ML-r2SCAN+rVV10 predicts that amorphous Al54Si28B18 oxynitride with 50% N (remark: a learned potential made the glass) has a formation energy of -2.04 eV/atom.
ML-r2SCAN+rVV10 with HSE06 band edges predicts that Pd(111) on GaN(10−10) (wurtzite structure) has an electron barrier of 1.77 eV.
ML-r2SCAN meta-GGA predicts that a dilute Zn solute in Mo (Im-3m) has a heat of solution from its element of 0.47 eV.
ML-r2SCAN meta-GGA gives the lithium magnesium tantalum oxide LiMgTaO4 (Imma, orthorhombic) a formation energy of -2.94 eV/atom.
ML-r2SCAN meta-GGA gives Zr2CoAl3 (P63/mmc) a bulk modulus of 128 GPa.
ML-HSE06 + spin-orbit coupling predicts that the AlxGa1−xN (x = 0.625)/MgxZn1−xO (x = 0.375) interface, pseudomorphic on GaN(0001) (remark: this method failed a lab check) has an electron barrier from the first layer into the second of -0.63 eV.
ML-r2SCAN+rVV10 and PBEsol+U gives MnBiSe2Cl (Pnma) an electronic permittivity of 9.9.
ML-r2SCAN meta-GGA predicts that Mo3Zr on amorphous Al2O3 with 4.5 O/nm² between them (remark: a learned potential made the glass) has a unrelaxed work of separation of 2.58 J/m².